Estimated by a model fitted to DFT

Compound	Method	Remark	Interface separation energy [J/m2]
cubic Fe(110)/cubic HoTe(100)	surrogate r²SCAN+rVV10	-	2
cubic LaRh₂(110)/orthorhombic YFeO₃(100)	surrogate r²SCAN+rVV10	this method failed a lab check: work of separation	2.61
cubic Laves phase YPt₂(100)/tetragonal HfSiS(001)	surrogate r²SCAN+rVV10	-	1.38
tetragonal Ta₂Ni(110)/rock-salt InTe(111)	surrogate r²SCAN+rVV10	-	2.75